Surrogate-model predictions

Pm-3m TiRe(110) on R-3m KErTe2(10-14) by surrogate r2SCAN+rVV10 (remark: this method failed a lab check: work of separation) → work of interfacial separation 1.69 J m⁻²
cubic Laves phase NdPt<sub>2</sub>(100) deposited on hexagonal Ta<sub>2</sub>GaC(0001) by surrogate r2SCAN+rVV10 → work of interfacial separation 4.19 J m⁻²
α-W(110) deposited on rock-salt KF(100) by surrogate r2SCAN+rVV10 (remark: this method failed a lab check: work of separation) → work of interfacial separation 0.35 J m⁻²
fcc Pd(100) deposited on orthorhombic ZnSb(100) by surrogate r2SCAN+rVV10 (remark: this method failed a lab check: work of separation) → work of interfacial separation 2.92 J m⁻²
Pbcn W2C(010) on Pmmn Ag3Sn(100) by surrogate r2SCAN+rVV10 → work of interfacial separation 2.84 J m⁻²
tetragonal MnGa(001) deposited on cubic TiIr<sub>3</sub>(111) by surrogate r2SCAN+rVV10 → work of interfacial separation 4.71 J m⁻²
hexagonal FeSn(0001) deposited on hexagonal VP(10-10) by surrogate r2SCAN+rVV10 → work of interfacial separation 3.07 J m⁻²
tetragonal Sn(110) deposited on fcc Cu(110) by surrogate r2SCAN+rVV10 → work of interfacial separation 2.27 J m⁻²
hexagonal TaB<sub>2</sub>(10-11) deposited on cubic BAs(111)B by surrogate r2SCAN+rVV10 (remark: this method failed a lab check: work of separation) → work of interfacial separation 1.98 J m⁻²
orthorhombic Cu<sub>3</sub>Sn(100) deposited on hexagonal SrAg<sub>5</sub>(11-21) by surrogate r2SCAN+rVV10 → work of interfacial separation 2.03 J m⁻²
hexagonal WS<sub>2</sub>(0001) deposited on perovskite YScO<sub>3</sub>(110) by surrogate r2SCAN+rVV10 → work of interfacial separation 0.35 J m⁻²
orthorhombic Ti<sub>6</sub>Ge<sub>5</sub>(010) deposited on hexagonal Mg(0001) by surrogate r2SCAN+rVV10 → work of interfacial separation 1.74 J m⁻²
tetragonal Y<sub>2</sub>Ge<sub>2</sub>O<sub>7</sub>(001) deposited on cubic PbTe(100) by surrogate r2SCAN+rVV10 → work of interfacial separation 0.74 J m⁻²
hexagonal Be(10-11) deposited on cubic YPt<sub>3</sub>(100) by surrogate r2SCAN+rVV10 → work of interfacial separation 4.79 J m⁻²
orthorhombic Zr<sub>3</sub>AlN(001) deposited on orthorhombic Ag<sub>3</sub>Sn(001) by surrogate r2SCAN+rVV10 → work of interfacial separation 2.28 J m⁻²
hexagonal C(0001) deposited on B2 HoMg(110) by surrogate r2SCAN+rVV10 → work of interfacial separation 1.04 J m⁻²